{"compound": "ZrSc20TiN20O4", "space_group": "C2/m", "method": "ML-HSE06", "predicted band gap [eV]": 1.1}